Predictions of a model fitted to DFT for real and hypothetical materials (not calculations):

When a PrPt2(111) (Fd-3m)/MgGeN2(120) (Pna2_1) Schottky contact is calculated with ML-r2SCAN+rVV10 with HSE06 band edges (remark: this method failed a lab check; 4f levels left out), the electron injection barrier is 1.99 eV.
We ran ML-r2SCAN+rVV10 with HSE06 band edges on a Ti2AlN(0001) (P6_3/mmc)/Se(10-10) (P3_121) Schottky contact (remark: this method failed a lab check) and found that its electron injection barrier is 1.21 eV.
We ran ML-r2SCAN+rVV10 with HSE06 band edges on I4/mmm Gd2BiO2(001) on P21/c ZrO2(110) (remark: this method failed a lab check; 4f levels left out) and found that its electron injection barrier is 0.61 eV.
When an Al(100) (Fm-3m)/In2S3(001) (I4_1/amd) Schottky contact is calculated with ML-r2SCAN+rVV10 with HSE06 band edges (remark: this method failed a lab check), the electron injection barrier is -0.12 eV.
When an AuZn(110) (Pm-3m)/WS2(0001) (P6_3/mmc) Schottky contact is calculated with ML-r2SCAN+rVV10 with HSE06 band edges (remark: this method failed a lab check), the electron injection barrier is 0.60 eV.
We ran ML-r2SCAN+rVV10 with HSE06 band edges on a Ti2AlN(0001) (P6_3/mmc)/RbF(100) (Fm-3m) Schottky contact (remark: this method failed a lab check) and found that its electron injection barrier is 0.89 eV.
When C2/m Ta2Te3(20-1) on Pnma YScO3(001) is calculated with ML-r2SCAN+rVV10 with HSE06 band edges (remark: this method failed a lab check), the electron injection barrier is 4.63 eV.
We ran ML-r2SCAN+rVV10 with HSE06 band edges on P6/mmm TiB2(10-11) on C2/m AlNbO4(110) (remark: this method failed a lab check) and found that its electron injection barrier is 1.03 eV.
We ran ML-r2SCAN+rVV10 with HSE06 band edges on P4/mmm NbRu(101) on R-3 MnTiO3(10-14) (remark: this method failed a lab check) and found that its electron injection barrier is 0.96 eV.
We ran ML-r2SCAN+rVV10 with HSE06 band edges on a PdTe2(0001) (P-3m1)/Ba2TiSi2O8(110) (P4bm) Schottky contact (remark: this method failed a lab check) and found that its electron injection barrier is 2.53 eV.
When a Rh(111) (Fm-3m)/SbI3(10-11) (R-3) Schottky contact is calculated with ML-r2SCAN+rVV10 with HSE06 band edges (remark: this method failed a lab check), the electron injection barrier is 0.87 eV.
We ran ML-r2SCAN+rVV10 with HSE06 band edges on a NbP(001) (I4_1md)/LuVO4(100) (I4_1/amd) Schottky contact (remark: this method failed a lab check) and found that its electron injection barrier is 0.47 eV.
When an Al(111) (Fm-3m)/InGaP2(100) (P-4m2) [zincblende (110)] Schottky contact is calculated with ML-r2SCAN+rVV10 with HSE06 band edges (remark: this method failed a lab check), the electron injection barrier is 0.83 eV.
When a TaB(010) (Cmcm)/LaNbO4(110) (C2/c) Schottky contact is calculated with ML-r2SCAN+rVV10 with HSE06 band edges (remark: this method failed a lab check), the electron injection barrier is 0.93 eV.
We ran ML-r2SCAN+rVV10 with HSE06 band edges on a W5Si3(100) (I4/mcm)/HgCdTe2(001) (P-4m2) [zincblende (100)] Schottky contact (remark: this method failed a lab check) and found that its electron injection barrier is -0.25 eV.
When a Sn(101) (I4_1/amd)/CuPN2(110) (I-42d) Schottky contact is calculated with ML-r2SCAN+rVV10 with HSE06 band edges (remark: this method failed a lab check), the electron injection barrier is 2.13 eV.
When a Pt3Si(110) (C2/m)/PdSe2(001) (Pbca) Schottky contact is calculated with ML-r2SCAN+rVV10 with HSE06 band edges (remark: this method failed a lab check), the electron injection barrier is 0.29 eV.
When a PdCoO2(0001) (R-3m)/Ca3VN3(010) (Cmcm) Schottky contact is calculated with ML-r2SCAN+rVV10 with HSE06 band edges (remark: this method failed a lab check), the electron injection barrier is 0.97 eV.
We ran ML-r2SCAN+rVV10 with HSE06 band edges on a TiSi2(111) (Fddd)/ZrO2(100) (P4_2/nmc) Schottky contact (remark: this method failed a lab check) and found that its electron injection barrier is 1.43 eV.
We ran ML-r2SCAN+rVV10 with HSE06 band edges on a LuRh2(100) (Fd-3m)/ScPdSb(100) (F-43m) Schottky contact (remark: this method failed a lab check) and found that its electron injection barrier is 0.52 eV.
We ran ML-r2SCAN+rVV10 with HSE06 band edges on a TiO(201) (C2/m)/BaH2(100) (Pnma) Schottky contact (remark: this method failed a lab check) and found that its electron injection barrier is 0.93 eV.
When a CuAl(001) (C2/m)/SnNb2O6(100) (C2/c) Schottky contact is calculated with ML-r2SCAN+rVV10 with HSE06 band edges (remark: this method failed a lab check), the electron injection barrier is 0.53 eV.
We ran ML-r2SCAN+rVV10 with HSE06 band edges on a MoB2(10-14) (R-3m)/CuAlS2(110) (I-42d) Schottky contact (remark: this method failed a lab check) and found that its electron injection barrier is 1.59 eV.
When an As(0001) (R-3m)/InGaAs2(001) (P-4m2) [zincblende (100)] Schottky contact is calculated with ML-r2SCAN+rVV10 with HSE06 band edges (remark: this method failed a lab check), the electron injection barrier is 0.34 eV.
We ran ML-r2SCAN+rVV10 with HSE06 band edges on a MoP(10-10) (P-6m2)/ZnS(100) (F-43m) Schottky contact (remark: this method failed a lab check) and found that its electron injection barrier is 1.84 eV.
When a TmIn3(100) (Pm-3m)/CaS(100) (Fm-3m) Schottky contact is calculated with ML-r2SCAN+rVV10 with HSE06 band edges (remark: this method failed a lab check; 4f levels left out), the electron injection barrier is 0.42 eV.
We ran ML-r2SCAN+rVV10 with HSE06 band edges on Pm-3m VTc(100) on P4/nmm NdSeF(001) (remark: this method failed a lab check; 4f levels left out) and found that its electron injection barrier is -0.15 eV.
We ran ML-r2SCAN+rVV10 with HSE06 band edges on I4/m Zr5Te4(110) on Pnma MoO3(100) (remark: this method failed a lab check) and found that its electron injection barrier is 0.26 eV.
We ran ML-r2SCAN+rVV10 with HSE06 band edges on a Cu(100) (Fm-3m)/InN(10-10) (P6_3mc) Schottky contact (remark: this method failed a lab check) and found that its electron injection barrier is -0.57 eV.
We ran ML-r2SCAN+rVV10 with HSE06 band edges on a SiTe2(0001) (P-3m1)/YBO3(100) (Cmcm) Schottky contact (remark: this method failed a lab check) and found that its electron injection barrier is 4.93 eV.
When Pm-3m Ba3SnO(111) on Pnma LaInO3(001) is calculated with ML-r2SCAN+rVV10 with HSE06 band edges (remark: this method failed a lab check), the electron injection barrier is 1.19 eV.
We ran ML-r2SCAN+rVV10 with HSE06 band edges on Pm-3m ZrRu(100) on P21/m BaTi3O7(101) (remark: this method failed a lab check) and found that its electron injection barrier is 0.31 eV.